Estimated by a model fitted to DFT

R-3m KBiS2(10-14) on R-3m RbErS2(10-14) / ML-predicted r2SCAN+rVV10 / work of separation W_sep: 0.9 J/m²
interface between Na(110) and Sr-terminated SrHfO3(101) (orthorhombic perovskite type) / ML-predicted r2SCAN+rVV10 (remark: this method failed a lab check: a work of adhesion's change between two substrates) / work of separation W_sep: 0.5 J/m²
AgInO2(01-12) (R-3m)/Ag3PS4(100) (Pmn21) stack / ML-predicted r2SCAN+rVV10 / work of separation W_sep: 0.9 J/m²
Mo(110) (Im-3m)/SrBiO3(10-1) (P21/c) stack / ML-predicted r2SCAN+rVV10 (remark: this method failed a lab check: work of separation) / work of separation W_sep: 3.6 J/m²
P63/mmc Zr(10-10) on P4/mbm Ta3B2(100) / ML-predicted r2SCAN+rVV10 / work of separation W_sep: 4.7 J/m²
HfMo2(100) (Fd-3m)/Sr2Sn(001) (Pnma) stack / ML-predicted r2SCAN+rVV10 (remark: this method failed a lab check: work of separation) / work of separation W_sep: 2 J/m²
P63/mmc V2GaC(0001) on I41/amd YVO4(110) / ML-predicted r2SCAN+rVV10 (remark: this method failed a lab check: work of separation) / work of separation W_sep: 2.3 J/m²
Fm-3m Pt(100) on I-42m Cu2CdGeTe4(001) / ML-predicted r2SCAN+rVV10 (remark: this method failed a lab check: work of separation) / work of separation W_sep: 2.5 J/m²
Fm-3m InTe(110) on P-31m Ta2N(10-10) / ML-predicted r2SCAN+rVV10 / work of separation W_sep: 2 J/m²
C(0001) (P63/mmc)/ScAl3(111) (Pm-3m) stack / ML-predicted r2SCAN+rVV10 / work of separation W_sep: 0.4 J/m²
Al(111) (Fm-3m)/NbRu(110) (P4/mmm) stack / ML-predicted r2SCAN+rVV10 / work of separation W_sep: 3.9 J/m²
La(111) on PtSi(210) (MnP structure) / ML-predicted r2SCAN+rVV10 (remark: this method has passed no lab check, and failed one on pairs that react) / work of separation W_sep: 3.1 J/m²
YMg(100) (Pm-3m)/LuN(100) (Fm-3m) stack / ML-predicted r2SCAN+rVV10 (remark: this method failed a lab check: work of separation) / work of separation W_sep: 1.4 J/m²
YZn(100) (Pm-3m)/AgYTe2(001) (P-421m) stack / ML-predicted r2SCAN+rVV10 (remark: this method failed a lab check: work of separation) / work of separation W_sep: 1.3 J/m²
I4/mmm Y2BiO2(101) on I-42d SiO2(100) / ML-predicted r2SCAN+rVV10 (remark: this method failed a lab check: work of separation) / work of separation W_sep: 1.8 J/m²
CuAu(101) on Mo-ended Mo2B(001) (CuAl2 structure) / ML-predicted r2SCAN+rVV10 (remark: this method has passed no lab check, and failed one on pairs that react) / work of separation W_sep: 3.8 J/m²
YPt3(110) (Pm-3m)/KN3(112) (I4/mcm) stack / ML-predicted r2SCAN+rVV10 (remark: this method failed a lab check: work of separation) / work of separation W_sep: 1.1 J/m²
Fd-3m HfMo2(100) on Pmc21 AlGaN2(100) [wurtzite (11-20)] / ML-predicted r2SCAN+rVV10 (remark: this method failed a lab check: work of separation) / work of separation W_sep: 3.6 J/m²
SrPd5(11-21) (P6/mmm)/Ti3Al(0001) (P63/mmc) stack / ML-predicted r2SCAN+rVV10 / work of separation W_sep: 4.1 J/m²
YCo5(10-10) (P6/mmm)/MoO2(101) (P42/mnm) stack / ML-predicted r2SCAN+rVV10 / work of separation W_sep: 2.5 J/m²
LaPt2(111) (Fd-3m)/CoGa(111) (Pm-3m) stack / ML-predicted r2SCAN+rVV10 / work of separation W_sep: 3.1 J/m²
CuAu3(100) (Pm-3m)/VIr3(111) (Pm-3m) stack / ML-predicted r2SCAN+rVV10 / work of separation W_sep: 3.8 J/m²
NiSi2(110) (Fm-3m)/K(100) (Im-3m) stack / ML-predicted r2SCAN+rVV10 / work of separation W_sep: 1.1 J/m²
CdS(100) (F-43m)/KMgF3(100) (Pm-3m) stack / ML-predicted r2SCAN+rVV10 / work of separation W_sep: 0.7 J/m²